Surrogate-model predictions

formula, functional, remark, work of separation W_sep [J/m²]
CaAgAs(10-10) [P-62m] grown on ScAlO3(110) [Pnma], estimated r²SCAN+rVV10, -, 1.17
PdCoO2(0001) [R-3m] grown on Dy(0001) [P63/mmc], estimated r²SCAN+rVV10, -, 5.92
BAs(111)A [F-43m] grown on NaYS2(0001) [R-3m], estimated r²SCAN+rVV10, -, 0.34
Ti2N(110) [P42/mnm] grown on Cu2CdSnTe4(101) [I-42m], estimated r²SCAN+rVV10, this method failed a lab check: work of separation, 3.26
P21/c MoO2(10-1) on P63/mmc WS2(0001), estimated r²SCAN+rVV10, this method failed a lab check: work of separation, 0.25
HoRh(110) [Pm-3m] grown on Y3TaO7(110) [C2221], estimated r²SCAN+rVV10, this method failed a lab check: work of separation, 1.82
NbB(010) [Cmcm] grown on Ag3PSe4(010) [Pmn21], estimated r²SCAN+rVV10, this method failed a lab check: work of separation, 2.81
Ti2O(0001) [P-3m1] grown on HoTe(100) [Fm-3m], estimated r²SCAN+rVV10, -, 2.31
NbAs(001) [I41md] grown on Pr2O2S(01-11) [P-3m1], estimated r²SCAN+rVV10, this method failed a lab check: work of separation, 1.63
CuMnAs(001) [P4/nmm] grown on K2UO4(001) [I4/mmm], estimated r²SCAN+rVV10, this method failed a lab check: work of separation, 0.43
HfIr3(110) [Pm-3m] grown on CuAu3(100) [Pm-3m], estimated r²SCAN+rVV10, -, 4
CuSe2(010) [Pnnm] grown on GaN(10-10) [P63mc], estimated r²SCAN+rVV10, this method failed a lab check: work of separation, 1.14